These calculated values have been blurred a little, so none is exact

- 4H-SiC (P63mc), Sc on Si's site next to interstitial F: approximate hybrid DFT (HSE06) (2−/0) thermodynamic transition level below the conduction band edge 1.43 eV
- wurtzite GaN (P63mc), Li on Ga's site next to Mn on Ga's site: approximate hybrid DFT (HSE06) (3−/2−) thermodynamic transition level above the valence band edge 2.86 eV
- rutile GeO2 (P42/mnm), F on O's site next to a vacancy of Ge: approximate hybrid DFT (HSE06) (remark: the host may rearrange around F_O–v_Ge(0); F_O–v_Ge can rearrange into a lower defect) (2−/0) thermodynamic transition level above the valence band edge 1.54 eV
- hexagonal BN, substitutional O on the N site paired with substitutional O on the N site: approximate hybrid DFT (HSE06) (1−/0) thermodynamic transition level above the valence band edge 5.06 eV
- monoclinic HfO2 (P2_1/c), substitutional S on the O site paired with substitutional Nb on the Hf site: approximate hybrid DFT (HSE06) (remark: Nb_Hf–S_O(+7) may not be converged; a level of Nb_Hf–S_O may be missing) (5+/7+) thermodynamic transition level below the conduction band edge 4.99 eV
- beta-Si3N4, interstitial H atom paired with a Si-on-N antisite: approximate hybrid DFT (HSE06) binding energy of the complex for Si_{N}′ + H_{i}′ → (Si_{N}–H_{i})′′ (positive means attraction) -0.45 eV
- monoclinic ZrO2 (P21/c), F on O's site next to Sr on Zr's site: approximate hybrid DFT (HSE06) (remark: the host may rearrange around F_O–Sr_Zr(+2); the host may rearrange around F_O–Sr_Zr(+1)) (1+/2+) thermodynamic transition level below the conduction band edge 5.09 eV
- Si, substitutional Bi dopant paired with a substitutional Au dopant: approximate hybrid DFT (HSE06) binding energy of the complex for Au_{Si}′ + Bi_{Si}^{×} → (Au_{Si}–Bi_{Si})′ (positive means attraction) 0.76 eV
- ordered Hf0.5Zr0.5O2 (Pc), interstitial H atom paired with substitutional Ti on the Hf site, an ordered alloy: approximate hybrid DFT (HSE06) (1+/2+) thermodynamic transition level above the valence band edge 0.32 eV
- wurtzite AlN (P63mc), Be on Al's site next to C on N's site: approximate hybrid DFT (HSE06) binding energy of the complex for E_F = E_v + E_g/2 (positive means attraction) -0.3 eV
- rhombohedral perovskite AlLaO3, O vacancy defect paired with substitutional F on the O site: approximate hybrid DFT (HSE06) binding energy of the complex for F_{O}^{•} + Vac_{O}^{••} → (F_{O}–Vac_{O})^{•••} (positive means attraction) -0.55 eV
- TiC (Fm-3m), Ta migration by the vacancy mechanism, rock-salt, on Ti's site, paired with a vacancy of Ti: approximate DFT (r2SCAN) (remark: The search reached its limit of time before it had tried every likely hop, so a lower path is likelier than usual; The C atoms round a vacancy of Ti can bond to each other in many ways, of which a search meets only some) 3D migration barrier 7.53 eV
- gallium arsenide GaAs, Hf hopping between interstitial positions, charge state +2, unpaired electrons: 2: approximate DFT (r2SCAN) (remark: The search reached its limit of time before it had tried every likely hop, so a lower path is likelier than usual; If the spin changes on the way, to 0 unpaired electrons, the barrier in r2SCAN could be as low as 0.98 eV; If the spin changes on the way, to 0 unpaired electrons, the barrier in HSE06 could be as low as 1.01 eV) 3D migration barrier 1.82 eV
- HfSiO4 (I4_1/amd), interstitial H atom paired with substitutional P on the Si site: approximate hybrid DFT (HSE06) (2−/0) thermodynamic transition level above the valence band edge 6.29 eV